Predictions of a model fitted to DFT.

Within ML-DFT (r2SCAN), a largely disordered Lu₃Pd electrode on a-ZrO₂, with 7 interfacial O atoms per nm² (remark: a learned potential made the glass) is found to have a work of separation W_sep without relaxation of 4.73 J/m^2.
a LuTi electrode on a-HfSiO₄, with 7 interfacial O atoms per nm² was studied in ML-DFT (r2SCAN) (remark: a learned potential made the glass), where its work of separation W_sep without relaxation equals 2.60 J/m^2.
Within ML-DFT (r2SCAN), a largely disordered Os electrode on a-SiO₂ (remark: a learned potential made the glass) is found to have a work of separation W_sep without relaxation of 0.76 J/m^2.
a PtTa electrode on a-HfSiO₄ was studied in ML-DFT (r2SCAN) (remark: a learned potential made the glass), where its work of separation W_sep without relaxation equals 1.65 J/m^2.
Within ML-DFT (r2SCAN), a largely disordered HfIr electrode on a-HfSiO₄ (remark: a learned potential made the glass) is found to have a work of separation W_sep without relaxation of 3.20 J/m^2.
an Y₃Nb electrode on a-Al₂O₃, with 2 interfacial O atoms per nm² was studied in ML-DFT (r2SCAN) (remark: a learned potential made the glass), where its work of separation W_sep without relaxation equals 3.81 J/m^2.
Within ML-DFT (r2SCAN), a crystalline Pd electrode on a-Al₂O₃, with 2 interfacial O atoms per nm² (remark: a learned potential made the glass) is found to have a work of separation W_sep without relaxation of 1.39 J/m^2.
Within ML-DFT (r2SCAN), a FeGa electrode on a-HfO₂, with 2 interfacial O atoms per nm² (remark: a learned potential made the glass) is found to have a work of separation W_sep without relaxation of 1.72 J/m^2.